Neural-network predictions for materials that may not exist

Crystal & Symmetry & Theory & Result \\
\hline
Y₂NiOs & I4/mmm & ML-r2SCAN meta-GGA & transverse sound speed 2.31 km/s \\
Mg₃ZnH & P4̄m2 & ML-r2SCAN meta-GGA & elastic constant (C11) 86 GPa \\
Ce₃Si₂ & P4/mbm & ML-r2SCAN meta-GGA & lowest plasma frequency 1.29 eV \\
Sr₃B₂ & P4/mmm & ML-r2SCAN meta-GGA & net moment 0.002 μB per atom \\